Estimated by a model fitted to DFT

compound	space group	system	method	remark	result
InGaZnO4	P2/m	one Sc atom in place of a host Ga atom in the first coordination shell of O at an interstitial site, an ordered alloy	surrogate HSE06	-	binding energy (positive if they attract) (between neutral defects) 0.28 eV
bixbyite Y2O3	-	nearest-neighbour configuration of interstitial O and an extra C atom between lattice sites	ML-predicted HSE06	-	reaction energy gain for C_i(-2) + O_i(-2) → C_i–O_i(-4) -0.91 eV
α-Al2O3	-	complex of Fe on the Al site and a Nb_Al substitution	ML-estimated HSE06	shallow levels aren't counted	transition level above valence band (+2/+1) 2.98 eV
monoclinic HfO2	-	nearest-neighbour configuration of Re substituting for Hf and the Mn_Hf substitutional defect	ML-estimated HSE06	-	equilibrium binding energy at the host's own trapped hole's level -0.96 eV
low quartz (SiO2)	-	nearest-neighbor pair of a fluorine interstitial and a vacancy on the oxygen site	ML-predicted HSE06	-	binding energy (positive if they attract) (between neutral defects) 3.03 eV
β-Si3N4	-	complex of cadmium on the silicon site and substitutional cadmium on the silicon sublattice	estimated HSE06	shallow levels aren't counted	ε(-1/-2) above the valence band maximum 1.43 eV
rhombohedral LaAlO3	R-3c	Sc substituting for Al immediately neighbouring Ti on the La sublattice	estimated HSE06	-	binding energy associated with Sc_Al(0) + Ti_La(+1) → Sc_Al–Ti_La(+1) 0.33 eV
orthorhombic Si2N2O	-	tantalum in place of one silicon atom beside substitutional silicon on the oxygen sublattice	ML-predicted HSE06	shallow levels aren't counted	thermodynamic charge transition level (+2/+1) from the valence band 1.11 eV
bulk 2H-MoS2	-	substitutional Re on the Mo site and substitutional Ga on the Mo site on neighbouring sites	ML-HSE06	-	binding energy with the Fermi level at the valence band's top 0.3 eV
cubic BN	-	diffusing Y interstitials, q = +1	estimated HSE06	-	migration barrier 2.02 eV
rhombohedral LiTaO3	-	substitutional Se on the O sublattice diffusing with a O vacancy in the +2 charge state	ML-predicted r2SCAN	-	migration barrier 2.4 eV
CuAu-type InGaAs2	-	first-neighbour pair formed by the Nb_Ga substitutional defect and C at a site normally held by In, an ordered alloy	estimated HSE06	-	binding energy for C_In(+1) + Nb_Ga(0) → C_In–Nb_Ga(+1) 0.35 eV
3C-SiC	-	P interstitial [0]	ML-predicted r2SCAN	-	long-range migration barrier 1.54 eV
ZnO	-	Nb_Zn-V_Zn pair [+1], wurtzite	ML-predicted HSE06	-	migration enthalpy 1.79 eV
HfZrO4	Pc	N on O's site next to Te on O's site, an ordered alloy	ML-predicted HSE06	-	binding energy (Fermi level at the conduction band's bottom) 0.06 eV
silicon	-	complex of a Cu interstitial and a Na interstitial	ML-estimated HSE06	-	energy released by the reaction Cu_i(0) + Na_i(+1) + e⁻ → Cu_i–Na_i(0) 0.37 eV
monoclinic ZrO2	P21/c	zinc substituting for zirconium beside a barium atom occupying a zirconium site	ML-estimated HSE06	-	binding energy at E_F = the host's own trapped hole's level 0.63 eV
bcc Nb	-	La_Nb–V_Nb pair	ML-r2SCAN	-	migration barrier 1.28 eV
wurtzite GaN	-	complex of a Fe_Ga substitution and a Na_Ga substitution	ML-HSE06	-	defect-pair binding energy for Fe_Ga(0) + Na_Ga(-1) → Fe_Ga–Na_Ga(-1) 0.37 eV
Ge	Fd-3m	mobile interstitial Sr carrying total charge +2, diamond-cubic	ML-r2SCAN	-	kinetic barrier to long-range diffusion 1.46 eV
diamond	-	Cl_C-Te_C complex	surrogate HSE06	shallow levels aren't counted	position of the +3/+2 level above the VBM 0.69 eV
2H-AlN	-	Sr substituting for Al paired with an extra, interstitial Li atom	ML-estimated HSE06	shallow levels aren't counted	+2/+1 thermodynamic level below the CBM 5.31 eV
cassiterite (SnO2)	-	Sb at a site normally held by Sn as a nearest neighbour of a single Mn interstitial	ML-HSE06	shallow levels aren't counted	(+4/+3) level measured from the valence band maximum 0.86 eV
ZnTe	F-43m	nearest-neighbour configuration of the P_Zn substitutional defect and Ga on the Te sublattice	ML-HSE06	shallow levels aren't counted	ε(+1/0) − E_V 0.19 eV